Estimates, from a fitted model

# ML-estimated fusion temperature [K]
cubic cesium gadolinium bromide Cs₃GdBr₆ (#225), 1020
intermetallic Fe₀.₇₅Eu₀.₂₅, 1368
Ga2GeSe13Y6, 1426
terbium cobalt silver germanide TbCoAg₃Ge₄, 1133
CeGe₂W, 1804
intermetallic SrY, 1199
B6S, 2425
cerium oxide CeO₃, 1712
tin nitride SnN₄, 753
Br₃N, 249
HoGa₆Ni₃I₃Cl₂₄, 592
Ca₂NBr (calcium nitride bromide), 1735
manganese nickel oxide Mn₃Ni₂O₈, 1674
intermetallic LaTl₂, 1343
CoCuSi, 1285
intermetallic Ce₂Hf, 1148
Na2Mg6O7, 2038
mercury palladium oxide Hg₆Pd₄O₁₁, 1095
cesium neodymium selenide CsNdSe₂, 1668
RbSrF3, 1373
CeSc2Ir6Pt2, 2044
intermetallic ScNi₃, 1565
Cd2Sn, 522
AsF3, 299
GeO, 1023
ZrV, 1666
Sr₂Mg₂ZnSe₂S₃, 1476
VIrSi, 2064
silver samarium telluride AgSmTe₂, 1370
tantalum palladium fluoride Ta₂PdF₁₂, 603
sodium iron bromide Na₃FeBr₆, 682